Machine-learning estimates, not calculations

ML-predicted HSE predicts that the Sn-P pair (Sn(Al)–P(Al)) in sapphire (aluminum(III) oxide) has a binding energy (isolated defects minus complex) for neutral pair from neutral constituents of 0.92 eV.
ML-estimated HSE predicts that the Ni-Si pair (Ni(i)–Si(Al)) in w-aluminium nitride has a binding energy (isolated defects minus complex) for EF at midgap of 0.2 eV.
ML-HSE gives the O-F pair (O(i)–F(i)) in wurtzite gallium mononitride a binding energy (isolated defects minus complex) for EF at the VBM of 0.92 eV.
ML-predicted HSE gives Mg on Zr's site next to interstitial Mn in monoclinic ZrO2 (space group P21/c) a binding energy (isolated defects minus complex) for neutral pair from neutral constituents of 5.18 eV.
estimated HSE gives the Zn-Cr pair (Zn(i)–Cr(i)) in zincite (zinc monoxide) a binding energy (isolated defects minus complex) for neutral pair from neutral constituents of 0.83 eV.
ML-predicted HSE gives the vanadium interstitial complexed with the C interstitial in 2H-moly disulfide (space group P6_3/mmc, #194) a binding energy (isolated defects minus complex) for neutral pair from neutral constituents of 1.97 eV.
estimated HSE predicts that C on Ge's site next to Zr on Ge's site in diamond-cubic Ge (space group Fd-3m) has a binding energy (isolated defects minus complex) for neutral pair from neutral constituents of 0.63 eV.
ML-HSE predicts that bromine on the arsenic site neighboring magnesium on the gallium site in cubic GaAs has a binding energy (isolated defects minus complex) for (Br(As)-Mg(Ga))⁺¹ formed from Br(As)⁺² + Mg(Ga)⁻¹ of 1.04 eV.
estimated HSE gives Nb on Hf's site next to interstitial Mn in monoclinic HfO2 (space group P21/c) a binding energy (isolated defects minus complex) for EF at the CBM of 0.19 eV.
estimated HSE predicts that the Se-Sc pair (Se(O)–Sc(In)) in indium gallium zinc oxide (space group P2/m, #10) (alloy in an ordered configuration) has a binding energy (isolated defects minus complex) for (Sc(In)-Se(O))⁺⁴ formed from Sc(In)⁰ + Se(O)⁺⁴ of 0.35 eV.
ML-HSE predicts that the Fe-Al pair (Fe(Ti)–Al(Sr)) in tetragonal strontium titanium trioxide has a binding energy (isolated defects minus complex) for neutral pair from neutral constituents of 2.53 eV.
ML-predicted HSE gives the Ta-C pair (Ta(B)–C(B)) in hexagonal boron nitride a binding energy (isolated defects minus complex) for EF at the VBM of -1.48 eV.
ML-HSE gives C on S's site next to Ca on W's site in 2H-WS2 (space group P63/mmc) a binding energy (isolated defects minus complex) for EF at the VBM of 1.32 eV.
ML-predicted HSE predicts that Ag on Si's site next to In on Si's site in diamond cubic Si (space group Fd-3m) has a binding energy (isolated defects minus complex) for (Ag(Si)-In(Si))⁰ formed from Ag(Si)⁺¹ + In(Si)⁻¹ of 1.37 eV.
ML-estimated HSE predicts that the O-Mn pair (O(i)–Mn(i)) in hafnium zirconate (space group Pc, #7) (alloy in an ordered configuration) has a binding energy (isolated defects minus complex) for (Mn(i)-O(i))⁺¹ formed from Mn(i)⁺³ + O(i)⁻² of 1.74 eV.
ML-predicted HSE predicts that the vacancy-P pair (V(Si)–P(C)) in 4H-carborundum (space group P6_3mc, #186) has a binding energy (isolated defects minus complex) for (P(C)-V(Si))⁻² formed from P(C)⁺¹ + V(Si)⁻³ of 3.43 eV.
ML-estimated HSE predicts that the La-In pair (La(Si)–In(Si)) in hafnon (hafnium(IV) silicate) has a binding energy (isolated defects minus complex) for (In(Si)-La(Si))⁺¹ formed from In(Si)⁰ + La(Si)⁺¹ of 0.56 eV.
ML-HSE gives the I-Be pair (I(S)–Be(Zn)) in zinc-blende ZnS (space group F-43m, #216) a binding energy (isolated defects minus complex) for (Be(Zn)-I(S))⁻¹ formed from Be(Zn)⁰ + I(S)⁻¹ of 0.54 eV.
surrogate HSE gives Cl on As's site next to a vacancy of B in cubic BAs (space group F-43m) a binding energy (isolated defects minus complex) for EF at the CBM of 2.64 eV.
surrogate HSE gives the Ge-Br pair (Ge(Cd)–Br(Te)) in zinc-blende cadmium(II) telluride a binding energy (isolated defects minus complex) for EF at midgap of 0.3 eV.
estimated HSE gives the Re-P pair (Re(Mg)–P(Mg)) in rock-salt magnesium monoxide a binding energy (isolated defects minus complex) for (P(Mg)-Re(Mg))⁻² formed from P(Mg)⁻¹ + Re(Mg)⁻¹ of 1.75 eV.
ML-estimated HSE predicts that the Se-Cl pair (Se(O)–Cl(O)) in rhombohedral lanthanum aluminium oxide has a binding energy (isolated defects minus complex) for (Cl(O)-Se(O))⁺⁵ formed from Cl(O)⁺¹ + Se(O)⁺⁴ of -0.11 eV.
ML-predicted HSE gives the O-Ta pair (O(i)–Ta(Ga)) in β-gallium sesquioxide (space group C2/m, #12) a binding energy (isolated defects minus complex) for (Ta(Ga)-O(i))⁺² formed from Ta(Ga)⁺² + O(i)⁰ of 0.34 eV.
ML-estimated HSE predicts that the W-Ta pair (W(Ce)–Ta(Ce)) in fluorite ceric oxide has a binding energy (isolated defects minus complex) for neutral pair from neutral constituents of 0.37 eV.